Machine-learned estimates follow: all values approximate what the named method would give, and none is a calculation or measurement. Some random noise has been added.

The sequential binding energy (energy with which the preformed neutral cluster holds one further neutral interstitial) that ML-HSE06 assigns to the defect in germanium made by adding one Al atom in an interstitial position to the vacancy-centred Sn2V cluster is 4.3 eV.
The short answer is that the ML-HSE06 interstitial trapping energy (energy before capture minus energy after, neutral charge states throughout) for the complex formed when the Zn interstitial joins the dopant-decorated vacancy Ge3V in Si (Fd-3m) is 4.7 eV.
The ML-HSE06 prediction for the neutral-pair binding energy of Se on the Si sublattice paired with one vanadium atom in an interstitial position at nearest-neighbour distance in SiGe, ordered as zinc blende (the real alloy is random) is 0.66 eV.
The predicted binding energy (separated minus paired, all defects neutral) for one Cu atom in an interstitial position and vanadium on the Si sublattice on neighbouring sites in SiGe, using ML-HSE06, is 1.28 eV.
Question: For a vacant site bordered by four Al in substitutional positions in Ge with a single Hf interstitial attached (remark: all defects neutral), what is the stepwise interstitial binding energy in ML-HSE06? Answer: 2.04 eV.
Turning to Si on a host lattice site and interstitial Ni on neighbouring sites in germanium (remark: all defects neutral), the ML-HSE06 defect-pair binding energy amounts to about 0.3 eV.
